Approximate values: calculated results with some random noise added.

Evaluating the (1+/0) donor level below the conduction band for a defect pair of substitutional Al on the Si site and substitutional F on the O site in alpha-quartz silicon dioxide with approximate DFT-HSE06 gives 7.96 eV.
The table lists the approximate DFT-HSE06 complex binding energy for EF = Ev + Eg/2 (energy cost of separating the pair) for Ge on C's site next to S on C's site in C (Fd-3m) as about -0.51 eV.
Question: For the In₀.₈₇₅Ga₀.₁₂₅As₀.₃₇₅Sb₀.₆₂₅/InₓAl₁₋ₓSb (x = 0.3125) heterojunction, coherently strained to (001)-oriented In₀.₆₈₇₅Al₀.₃₁₂₅Sb (remark: a layer has next to no gap), what is the VBO (In₀.₈₇₅Ga₀.₁₂₅As₀.₃₇₅Sb₀.₆₂₅ − In₀.₃₁₂₅Al₀.₆₈₇₅Sb) in approximate HSE06 + spin-orbit coupling? Answer: about 0.07 eV.
The table lists the approximate DFT-HSE06 (1+/0) donor level below the conduction band for a defect pair of substitutional Hf on the Si site and substitutional S on the O site in α-quartz silicon dioxide (P3₂21) as 5.84 eV.
The entry for SrZrO3/Ba0.5Pb0.5SnO3 on SrZrO3(001) (remark: this method failed a lab check: barrier for electrons) records the approximate dielectric-dependent hybrid + spin-orbit coupling CBO (Ba₀.₅Pb₀.₅SnO₃ − SrZrO₃) as about -2.51 eV.
The approximate PBE0 functional places the (3+/2+) triple donor level above the valence band for F on O's site next to a vacancy of O in HfO2 (Pca21) at 3.9 eV.
In the approximate DFT-r2SCAN description of Gaᵢ migration in rhombohedral lanthanum aluminum oxide (q = +3), the activation barrier for 3D migration (upper bound) is about 0.42 eV.
In this work, the energy of an interstitial in bulk Si relative to the main interface site for N substituting for Ge or Si at the Ge/Si(110) heterointerface (1.59×10¹⁴ per cm²) (remark: another sort of site lies lower) at the approximate DFT-r2SCAN level is about -0.3 eV.
What does approximate DFT-HSE06 give for the 3D migration barrier of O-vacancy-assisted migration of O-site Cl in rutile stannic oxide (q = +3)? about 2.08 eV.
Based on approximate DFT-HSE06, the complex binding energy for neutral defects (energy cost of separating the pair) for a defect pair of substitutional Mg on the Ga site and substitutional Zn on the Ga site in monoclinic gallia is estimated at 0.4 eV.
